Learned estimates of DFT results for real and hypothetical materials:

Nd3Co3Sb4 [I-43d] by ML-r2SCAN meta-GGA (remark: 4f levels left out) → estimated band gap 0.00 eV
Ca3AlN3 [P2_1/c], yttrium at the calcium position (Y_Ca) by ML-HSE06 hybrid DFT (remark: further charges may be stable) → (+1/0) charge transition level above the VBM 3.38 eV